Estimates, from a fitted model

# ML-estimated lattice constant a [Angstrom]; ML-estimated thermal expansion coefficient [10⁻⁶/K]; ML-estimated Debye temperature Θ_D [K]; ML-estimated microhardness [GPa]
RbAlS₂ (R3̄m): 8.6, 23.4, 210, 1.2
Cd3Zn2RuS9 (P-3m1): 8.0, 10.2, 256, 3.2
Mo₂TeO₆ (P4₂/mnm): 5.91, 12.6, 297, 4.1
InCo₅As (P4/mmm): 3.85, 13.2, 321, 4.7
Mn0.6Fe0.4Ga2O4 (Fd-3m): 8.4, 6.7, 522, 10
CsLaCl₃ (P6₃/mmc): 6.19, 27.5, 159, 1.1
PrPIrO (P4/nmm): 4.03, 9.9, 300, 7.1
Ba₂OsWO₆ (Fm3̄m): 7.5, 8.3, 333, 10
LaCu₁₃ (Fm3̄c): 9.2, 15.1, 324, 5.3
Co2.86Sc0.14SbO6 (R3): 6.25, 10.1, 499, 9
Hf₃Si₂Te₆ (P3̄1c): 6.7, 11.8, 180, 2.6
KCoGa₃C₆N₆ (P312): 7.6, 13.1, 291, 4.2
CrCBiO₆ (P3̄1c): 5.46, 13.8, 301, 3.2
Ba₆Ho₂Ti₄S₁₇ (P6₃/mmc): 7.6, 17.1, 289, 2.8
Ru2VGa (Fm-3m): 6.08, 8.8, 461, 8
AlAgCl₄ (P4̄2c): 5.89, 24.0, 151, 0.79
Cd₂FeSi₂S₂ (R3̄m): 5.41, 13.0, 306, 3.0
C6Cs2CuFeN6 (Fm-3m): 10.3, 14.8, 277, 2.7
Al₀.₃Ga₀.₇P (F4̄3m): 5.38, 4.8, 456, 8
Li₀.₀₆Cu₀.₉₄O (Fm3̄m): 6.4, 10.2, 382, 5.3
KNdO₂ (R3̄m): 3.60, 13.8, 369, 3.8
VFeBi0.9Eu0.1PbO6 (P4mm): 4.25, 7.8, 295, 4.0
Ba0.95Mg0.05MnSb2 (I4/mmm): 4.53, 15.8, 215, 2.1
Mn₅Ga₂.₅₃Si₀.₄₇ (P6₃/mcm): 6.7, 16.9, 398, 6.8